ML-GGA-PBEsol predicts that monoclinic cesium scandium titanium sulfide CsSc2Ti5S12 (No. 12) has a ρ(300 K) of 119 μΩ·cm.

ML-GGA-PBEsol gives the (20-1) surface plane of monoclinic thorium platinum nitride Th13Pt19N6 (No. 11) a workfunction of 3.69 eV.